Crystal & Symmetry & Theory & Result \\
\hline
PbY₅Zn₂ & I4/mcm, No. 140 & ML-DFT-r2SCAN & VLT (10 nm film) 41.4 % \\
VCuGe & Fdd2 & ML-r²SCAN+rVV10 & average volume per atom 13.4 Å^3/atom \\
La₆TlV & P4/mmm, No. 123 & ML-DFT-r2SCAN & mass density 7.02 g/cc \\
V12WSn3 & Pmmm & ML-DFT-r2SCAN & spectral reflectance R(λ) at 650 nm 60.5 % \\
wurtz-stannite Cu₂S₄SiZn & - & ML-DFT-r2SCAN & electronic part of the polarisability (αel) 22.4 Å³ per formula unit \\
Al₄B₁₁Be₅KO₂₈ & P2, No. 3 & ML-r²SCAN shifted to the HSE06 gap & refractive index at a wavelength of 589 nm 1.62 \\
Cu₄PdZr₅ & P4/mmm, No. 123 & ML-DFT-r2SCAN & CIE 1976 lightness 76.8 \\
La₃P₂Sb & Immm, No. 71 & ML-r²SCAN+rVV10 & 700–1350 nm absorption cross section per volume of a sphere in water in the small-particle limit 4.96 μm²/μm³ \\
CoH₈P₄Si₁₂ & C2/c, No. 15 & ML-r²SCAN+rVV10 shifted to the HSE06 gap & refractive index in the long-wavelength limit 2.80 \\
F₁₂MgV₂ & P31c, No. 159 & ML-r²SCAN+U & m*_DOS (electrons) 23.0 m0 \\
AlSb₂Ta₅ & I4/mcm, No. 140 & ML-r²SCAN+rVV10 & real part of the relative permittivity at 633 nm 2.5 \\
(102)-oriented As₂CuH₆Ir₇N₄O₇ surface & P1̄, No. 2 & ML-r²SCAN+rVV10 & occupied surface-state level above the bulk VBM 0.174 eV \\